Machine-learning estimates, not calculations

## Cmcm ZrTe5(010) on P213 PtAl(111)
ML-r2SCAN+rVV10 results
work of separation: 1.11 J/m²

## lanthanum antimonide (100)/CuAu (110) interface
ML-r2SCAN+rVV10 results
work of separation: 1.74 J/m²

## P-421c Pd4S(100) on Pnnm FeP2(001)
ML-r2SCAN+rVV10 results
remark: this method failed a lab check: work of separation
work of separation: 3.83 J/m²

## niobium carbide (100)/Pt₅Se₄ (001) interface
ML-r2SCAN+rVV10 results
work of separation: 1.35 J/m²

## P63/mmc Ta2AlC(0001) on Pnma CaH2(001)
ML-r2SCAN+rVV10 results
remark: this method failed a lab check: work of separation
work of separation: 1.76 J/m²

## dysprosium dihydride (110)/cuprous oxide (110) interface
ML-r2SCAN+rVV10 results
remark: this method failed a lab check: work of separation
work of separation: 2.29 J/m²

## Nb₃Au (110)/tantalum nitride (101̄0) (P6̄m2) interface
ML-r2SCAN+rVV10 results
work of separation: 4.07 J/m²

## Ti₈C₅ (011̄2)/SrGa₄ (112) interface
ML-r2SCAN+rVV10 results
work of separation: 2.44 J/m²

## LaPd₃ (100)/cubic cadmium selenide (110) interface
ML-r2SCAN+rVV10 results
remark: this method failed a lab check: work of separation
work of separation: 1.6 J/m²

## P4/mmm CoPt(101) on C2/c SrAl4O7(100)
ML-r2SCAN+rVV10 results
remark: this method failed a lab check: work of separation
work of separation: 0.79 J/m²

## SmSF (001)/copper(I) bromide (110) interface
ML-r2SCAN+rVV10 results
work of separation: 0.63 J/m²

## titanium (0001)/RbHoS₂ (0001) interface
ML-r2SCAN+rVV10 results
remark: this method failed a lab check: work of separation
work of separation: 0.36 J/m²

## LuPd (100)/zinc tungstate (111) interface
ML-r2SCAN+rVV10 results
remark: this method failed a lab check: work of separation
work of separation: 2.94 J/m²

## thorium monophosphide (100)/zinc tin arsenide (100) interface
ML-r2SCAN+rVV10 results
remark: this method failed a lab check: work of separation
work of separation: 1.43 J/m²

## CaNb₂O₄ (010)/indium fluoride (011̄2) interface
ML-r2SCAN+rVV10 results
work of separation: 1.69 J/m²

## Fm-3m Ir(111) on P63/mmc Al5C3N(0001)
ML-r2SCAN+rVV10 results
remark: this method failed a lab check: work of separation
work of separation: 2.37 J/m²

## ruthenium dioxide (100)/SrPd₅ (101̄0) interface
ML-r2SCAN+rVV10 results
work of separation: 2.41 J/m²

## titanium monoboride (101)/potassium (110) interface
ML-r2SCAN+rVV10 results
work of separation: 1.13 J/m²

## c-BN (110)/tetragonal hafnium oxide (101) interface
ML-r2SCAN+rVV10 results
work of separation: 1.23 J/m²

## Fm-3m VN(100) on P-62m TaN(11-20)
ML-r2SCAN+rVV10 results
work of separation: 2.85 J/m²

## scandium monogermanide (111)/LaCuO₃ (112̄0) interface
ML-r2SCAN+rVV10 results
work of separation: 3.21 J/m²

## lithium selenide (110)/barium bismuthate (111) interface
ML-r2SCAN+rVV10 results
work of separation: 0.96 J/m²

## LaZn (100)/platinum monogermanide (011) interface
ML-r2SCAN+rVV10 results
work of separation: 2.75 J/m²

## vanadium (110)–carbon (111) (diamond type) interface
ML-r2SCAN+rVV10 results
remark: this method failed its lab check
work of separation: 3.45 J/m²